At the ML-DFT (r2SCAN) level, a (211) slab of NaPtPS4 (space group I4/mcm, #140) (from the bulk band edges) shows an ionization potential of 5.8 eV.
At the ML-r²SCAN+U+rVV10 level, FePoCl7 (space group P1, #1) shows a hole mass of 7 m_e.